Machine-learning estimates, not calculations

Within ML-estimated r2SCAN+rVV10, orthorhombic YSi (010) grown on hexagonal MgTe (101̄0) (remark: this method failed a lab check: work of separation) is found to have a work of separation of 1 J/m².

Fm-3m Co2FeAl(100) on Pm-3m Ba3SnO(100) was studied in ML-estimated r2SCAN+rVV10, where its work of separation equals 2.4 J/m².

Within ML-estimated r2SCAN+rVV10, In(101) on B-ended AlB2(0001) (aluminium diboride structure) (remark: this method has passed no lab check, and failed one on pairs that react) is found to have a work of separation of 1.4 J/m².

hexagonal ScB₂ (0001) grown on cubic HoRh (111) was studied in ML-estimated r2SCAN+rVV10, where its work of separation equals 4.7 J/m².

hexagonal Ti₂GaN (101̄1) grown on hexagonal Ti₂GaC (0001) was studied in ML-estimated r2SCAN+rVV10, where its work of separation equals 4.1 J/m².

P4/mmm MnPd(110) on Fd-3m HfMo2(111) was studied in ML-estimated r2SCAN+rVV10, where its work of separation equals 4 J/m².

cubic Cu₃NbSe₄ (110) grown on orthorhombic CaTiO₃ (001) was studied in ML-estimated r2SCAN+rVV10, where its work of separation equals 0.8 J/m².

Within ML-estimated r2SCAN+rVV10, Nb (110) deposited on Co2Si-type Ni₂Si (210) (remark: this method has passed no lab check, and failed one on pairs that react) is found to have a work of separation of 4.4 J/m².